Properties predicted by machine learning (not first-principles results)

an ML model of a dielectric-dependent hybrid + SOC gives the SrTiO₃/SrZr₀.₂₅Sn₀.₇₅O₃ interface, coherently strained to (001)-oriented GdScO₃ (remark: this method failed a lab check) a valence-band edge of SrTiO₃ above that of SrZr₀.₂₅Sn₀.₇₅O₃ of 1.02 eV. an ML model of a dielectric-dependent hybrid + SOC predicts that K0.5Ag0.5TaO3/Y0.5Bi0.5Al0.25Sc0.75O3 on Sr0.5Pb0.5TiO3(001) (remark: this method failed a lab check) has a valence-band edge of K₀.₅Ag₀.₅TaO₃ above that of Y₀.₅Bi₀.₅Al₀.₂₅Sc₀.₇₅O₃ of -0.83 eV. an ML model of a dielectric-dependent hybrid + SOC gives the SrTiO₃/AgNbO₃ interface, coherently strained to (001)-oriented BiScO₃ (remark: this method failed a lab check) a valence-band edge of SrTiO₃ above that of AgNbO₃ of -0.46 eV. an ML model of a dielectric-dependent hybrid + SOC predicts that the β-Al₀.₅In₀.₂₅Ga₁.₂₅O₃/β-Al₁.₂₅Ga₀.₇₅O₃ interface, coherently strained to (2̄01)-oriented β-AlIn₀.₂₅Ga₀.₇₅O₃ (remark: this method failed a lab check) has a valence-band edge of β-Al₀.₅In₀.₂₅Ga₁.₂₅O₃ above that of β-Al₁.₂₅Ga₀.₇₅O₃ of 0.46 eV. an ML model of a dielectric-dependent hybrid + SOC predicts that the NaTaO₃/PbSn₀.₅Ti₀.₅O₃ interface, coherently strained to (001)-oriented AgTaO₃ (remark: this method failed a lab check) has a valence-band edge of NaTaO₃ above that of PbSn₀.₅Ti₀.₅O₃ of -1.11 eV. an ML model of a dielectric-dependent hybrid + SOC predicts that the β-Al₀.₅In₀.₂₅Ga₁.₂₅O₃/β-AlLuO₃ interface, coherently strained to (2̄01)-oriented β-Al₀.₅In₀.₅GaO₃ (remark: this method failed a lab check) has a valence-band edge of β-Al₀.₅In₀.₂₅Ga₁.₂₅O₃ above that of β-AlLuO₃ of 0.04 eV. an ML model of a dielectric-dependent hybrid + SOC gives the K₀.₅Na₀.₅Nb₀.₅Sb₀.₅O₃/NaTaO₃ interface, coherently strained to (001)-oriented PbHf₀.₅Ti₀.₅O₃ (remark: this method failed a lab check) a valence-band edge of K₀.₅Na₀.₅Nb₀.₅Sb₀.₅O₃ above that of NaTaO₃ of -0.18 eV. an ML model of a dielectric-dependent hybrid + SOC predicts that β-Al1.25Ga0.75O3/β-In0.25Ga1.75O3 on β-Al1.25In0.5Ga0.25O3(001) (remark: this method failed a lab check) has a valence-band edge of β-Al₁.₂₅Ga₀.₇₅O₃ above that of β-In₀.₂₅Ga₁.₇₅O₃ of -0.17 eV.